Approximate values from a learned model for materials that may not exist (not first-principles results).

- Zr2PtCu (Pmmm): ML-r²SCAN shear modulus μ 39 GPa
- Pt(111) bonded to C(111) (diamond structure): ML-r2SCAN+rVV10 with HSE06 band edges n-type barrier height 3.9 eV
- La7PdTa7MoO32 (P1, triclinic), neutral vacant La site (VLa), La-rich: ML-r2SCAN+U formation enthalpy 10.4 eV
- NaCo2S6 (C2/m): ML-HSE predicted band gap Eg 0.0 eV